CuHoMg (P-62m) by ML-r2SCAN => electrical resistivity at 300 K 37.8 μΩ-cm
(551) IrLa₆Mg₂₃ surface (Fm-3m) by ML-r2SCAN => workfunction 3.30 eV
(10-13) Al₂C₃SrZr₄ surface (P-3m1) by ML-r2SCAN => γ_surf 1.37 J/m2
As₂MgO₇ (R-3) by ML-r2SCAN+U => predicted bandgap energy 3.11 eV
(10-2) AlBi₂O₆Rh surface (P1) by ML-r2SCAN => ionization energy 4.73 eV
iron (P6₃/mmc), dilute solid solution of yttrium by ML-r2SCAN => heat of solution with respect to the pure elemental solute 1.94 eV
NaErS2 (R-3m), Fe on Er's site, in the growth that favours it most by ML-r2SCAN with HSE06 band edges (remark: further charges may be stable) => E_form (EF at midgap) 0.88 eV
orthorhombic Te₂SO₇(010) covered by orthorhombic SrN₆(113) by ML-r2SCAN+rVV10 with HSE06 band edges => hole barrier from SrN₆ into Te₂SO₇ 2.46 eV
bilayer Mg3Te4 by ML-r2SCAN+rVV10 (remark: this method failed a lab check) => reversible work of separation per unit interface area 0.292 J/m2
CuGeHgS₄Tl (I-4), Mo-for-Cu substitution by an ML model of the study of a defect (r2SCAN, against HSE06's band edges) (remark: further charges may be stable) => energy of formation of the defect with the Fermi energy at the gap centre, in the growth limit that favours it 2.35 eV
SiGe with an Al₀.₈P₀.₂O₁.₇ overlayer by ML-r2SCAN with hybrid band edges (remark: a learned potential made the glass; this method failed a lab check) => conduction band discontinuity (Al₀.₈P₀.₂O₁.₇ minus SiGe) 2.68 eV
film of Fe₃Ir on hafnium silicate, interfacial oxygen 7 nm⁻² by ML-r2SCAN (remark: a learned potential made the glass; this method failed a lab check) => effective workfunction Φ_eff 5.47 eV
AsBrPt (P4₂/mmc) by ML-r2SCAN+rVV10 => predicted bandgap energy 0.00 eV
As₄Au₃Nd₃ (I-43d) by ML-r2SCAN => shear modulus 38.9 GPa
B₂N₄NdY (R32), neutral B vacancy, B-rich by ML-r2SCAN => formation energy 6.18 eV
I4/mmm Y2BiO2(101) on R-3 ZnPdF6(01-12) by ML-r2SCAN+rVV10 with HSE06 band edges (remark: this method failed a lab check) => Schottky barrier height for electrons 0.70 eV
non-crystalline S₀.₅₆La₀.₂₄Te₀.₂ by ML-r2SCAN+rVV10 (remark: a learned potential made the glass) => energy of formation -1.10 eV per atom
rocksaline MgMoN₂(0001)/hexagonal cadmium selenide (11-20) junction, lattice match 2 by ML-r2SCAN+rVV10 (remark: this method failed a lab check) => work of separation (WoS) 1.38 J/m2
YNMO (C2/m) by ML-r2SCAN+U (remark: without LO-TO splitting) => highest Γ-point phonon frequency 656 cm-1
non-crystalline Si₀.₅₁La₀.₄₂Y₀.₀₇O₁.₇₆ by ML-r2SCAN (remark: a learned potential made the glass) => ΔEf -3.36 eV per atom
AlPS (Pnma) by ML-r2SCAN => formation enthalpy -0.73 eV per atom
CoRhY₄ (F-43m), (Co_Rh + Rh_Co) defect complex, charge: 0 by ML-r2SCAN => formation energy of a close antisite pair 0.31 eV
amorphous Zr62P21Cr17 oxide by ML-r2SCAN+rVV10 (remark: a learned potential made the glass) => energy of formation -3.19 eV per atom
amorphous Hf91Sc9 oxynitride with 19% N by ML-r2SCAN+rVV10 (remark: a learned potential made the glass) => energy of formation -3.33 eV per atom